Estimates, from a fitted model

Columns: ML-estimated atomic volume [Å³ per atom]; ML-estimated maximum zone-centre phonon frequency [cm⁻¹]; ML-estimated melting point [kelvin]
ZnB₄O₇: 7.9 1200 1400
Zn₃Ag₄F₁₀ (Cmce, orthorhombic): 12.9 490 900
TbFe3Si: 15.0 370 1600
FeTa₄O₈ (P-42₁m, tetragonal): 11.7 740 1900
CsAg3PbO4: 18.5 570 980
Zn₂SiO₃F₂: 11.2 1000 1400
HoSCl (P4/nmm, tetragonal): 24 320 1500
Ce₃GaMnS₇: 22 380 1700
CaCu₂Ti₂H₂O₈: 10.2 1800 1400
Zn₂FeWO₆: 10.9 790 1500
HSBrC5ClO3: 15.4 2900 470
Sr₂LaMn₂TaO₈: 13.6 750 2000
H₅C₅OF: 9.5 3300 390
LiTe₃I: 32 280 680
Ba₂Bi₂MgO₆: 17.0 620 1500
NaHNi₂S₂O₇: 11.2 1700 1000